These calculated values have been blurred a little, so none is exact.

For Bi on Si's site next to interstitial Ni in diamond cubic Si (Fd-3m), the approximate HSE06 pair binding energy (energy cost of separating the pair) for Fermi level at the conduction band minimum is about 0.11 eV.
In approximate r²SCAN, the pair binding energy (energy cost of separating the pair) for Sc_Zr′ + Si_Zr^{×} -> (Sc_Zr-Si_Zr)′ associated with the complex formed by silicon on the zirconium site and scandium on the zirconium site in monoclinic O2Zr (P21/c) is 0.02 eV.
Approximate r²SCAN predicts the pair binding energy (energy cost of separating the pair) for Al_La^{×} + Zr_La′ -> (Al_La-Zr_La)′ for the complex formed by zirconium on the lanthanum site and aluminum on the lanthanum site in A-type La2O3 to be about 0.7 eV.
The table lists the approximate HSE06 pair binding energy (energy cost of separating the pair) for Ga_Al^{×} + Mg_Al′ -> (Ga_Al-Mg_Al)′ for the complex formed by magnesium on the aluminum site and gallium on the aluminum site in alpha-Al2O3 as 0.2 eV.
Within the approximate r²SCAN approximation, the pair binding energy (energy cost of separating the pair) for Al_La^{•} + Si_La^{•} -> (Al_La-Si_La)^{••} for the complex formed by silicon on the lanthanum site and aluminum on the lanthanum site in hexagonal La2O3 (P-3m1) takes the value about 0.39 eV.
Modelling the complex formed by hydrogen at an interstitial site and phosphorus on the silicon site in β-N4Si3 (remark: some electrons of P_Si–H_i(-4) may be the host's own; P_Si–H_i(-4) may not be converged; some electrons of P_Si(-3) may be the host's own) with approximate r²SCAN, one finds that the pair binding energy (energy cost of separating the pair) for P_Si′′′ + H_i′ -> (P_Si-H_i)′′′′ is about 0.3 eV.
As for Zr on La's site next to a vacancy of O in hexagonal La2O3 (P-3m1), the pair binding energy (energy cost of separating the pair) for Zr_La^{•} + V_O^{••} -> (Zr_La-V_O)^{•••} with approximate r²SCAN comes out at about 0.3 eV.
In the approximate HSE06 description of Sb on Ge's site next to a vacancy of Ge in rutile GeO2 (P42/mnm) (remark: the host may rearrange around Sb_Ge–v_Ge(+1); v_Ge(0) can rearrange into a lower defect; the host may rearrange around v_Ge(0); v_Ge can rearrange into a lower defect), the pair binding energy (energy cost of separating the pair) for Sb_Ge^{•} + V_Ge^{×} -> (Sb_Ge-V_Ge)^{•} is 0.6 eV.
For the complex formed by hydrogen at an interstitial site and carbon on the silicon site in beta-N4Si3 (remark: C_Si(-4) can rearrange into a lower defect; some electrons of C_Si(-4) may be the host's own; C_Si(-4) may not be converged), approximate HSE06 gives the pair binding energy (energy cost of separating the pair) for Fermi level at the conduction band minimum as about 0.33 eV.
The pair binding energy (energy cost of separating the pair) for Nb_W′ + V_W′ -> (Nb_W-V_W)′′ that approximate r²SCAN assigns to Nb on W's site next to a vacancy of W in 2H-WSe2 (P63/mmc) is 0.09 eV.
Based on approximate r²SCAN, the pair binding energy (energy cost of separating the pair) for Te_Si^{×} + Te_Si^{•} -> (Te_Si-Te_Si)^{•} for the complex formed by a substitutional tellurium dopant and a substitutional tellurium dopant in Si is estimated at about 0.8 eV.
